Ta2TlInSnO6 (space group C2/m) by ML-r2SCAN+rVV10 => bulk modulus B 62 GPa
BeMo2S4 (space group C2/c, No. 15) by ML-HSE06 => predicted band-gap energy 1.3 eV
Ba2PbO4(110)/cubic TaN(100) by ML-r2SCAN+rVV10 (remark: this method failed a lab check) => W_sep 3.0 J/m2
FeGaRh2O6 (space group Pc), (11-2) surface, from the bulk band edges by ML-r2SCAN+U => E_vac − E_VBM 6.0 eV